Estimates from a network trained on simulations for possibly hypothetical materials:

Compound & Space group & Case & Theory & Remark & VBM depth below vacuum [eV] \\
\hline
LiCu3RhSbO6(10-10) slab & P6322 & - & ML-r²SCAN & - & 4.76 \\
CsBiTe2 & Fd-3m & (100) surface & ML-r²SCAN+rVV10 & - & 4.45 \\
BiCdO2F(102) slab & Pnma & - & ML-r²SCAN+rVV10 & - & 5.60 \\
Na7TlCl8(01-15) slab & R-3m & - & ML-r²SCAN+rVV10 & - & 5.71 \\
C8H16LiNO(10-1) slab & P-1 & - & ML-r²SCAN+rVV10 & - & 4.39 \\
BaAgSb(11-24) slab & P63/mmc & - & ML-r²SCAN & - & 3.46 \\
sodium bismuth sulfide (NaBiS2) & C2/c & (010) surface & ML-r²SCAN+rVV10 & - & 4.85 \\
strontium telluride (SrTe) & Fm-3m & (100) surface & ML-r²SCAN+rVV10 & - & 4.73 \\
KTbMo2O8 & P-1 & (010) surface & ML-r²SCAN & 4f levels left out & 6.02 \\
BiTa2O5N(001) slab & P21 & - & ML-r²SCAN & - & 5.76 \\
ScAl7P8 & P3m1 & (0001) surface & ML-r²SCAN & - & 5.44 \\
InGa3O6 & Pbca & (010) surface & ML-r²SCAN & - & 7.06 \\